Surrogate-model predictions for materials that may not exist (not calculations):

formula; symmetry; case; theory; remark; result
Mn₅Ga₁₂; Amm2, orthorhombic; single Mn ↔ Ga site swap, charge: 0; ML-DFT (r2SCAN); -; energy to exchange two nearby atoms 0.8 eV
SrCaAuAl; P4/nmm, tetragonal; -; ML-r2SCANh; -; formation energy -0.5 eV per atom
CsScCu₂Sb₂S₆; Pmn2₁, orthorhombic; -; ML-DFT (r2SCAN); -; shear modulus 19 GPa
amorphous SiB₀.₅₇₁C₁.₃₅₇N₀.₆₄₃ (2.854 g/cc); -; -; ML-r2SCAN+rVV10; a learned potential made the glass; Young's modulus 300 GPa
orthorhombic SrSn (001)/cubic Li₂S (111) interface; -; -; ML-r2SCAN+rVV10; this method failed a lab check; work of separation 0.4 J/m²
TiIr3 on 4H-SiC(0001); -; -; ML-r2SCAN with HSE06 band edges; this method failed a lab check; electron barrier 1.6 eV
Sb₂Te₂O; R3m, rhombohedral; -; ML-hybrid DFT (HSE06); -; estimated band gap 0.6 eV
Hf₂AuCo(111) slab; Cmcm, orthorhombic; -; ML-DFT (r2SCAN); -; adsorption energy of F by r2SCAN -2.6 eV
crystalline W₃Ir gate on ZrO₂; -; -; ML-DFT (r2SCAN); "a learned potential made the glass; this method failed a lab check"; effective work function 4.2 eV
CaZn(CO3)2; R-3; Li on Ca's site; ML-r2SCAN with HSE06 band edges; further charges may be stable; transition level above valence band (0/-1) 1.5 eV
C₁₄H₁₄FNO₂; P-1, triclinic; -; ML-r2SCAN+rVV10; -; hole mass 10 m_e
CuIn(210) slab; P2₁3, cubic; -; ML-DFT (r2SCAN); -; work function 4.2 eV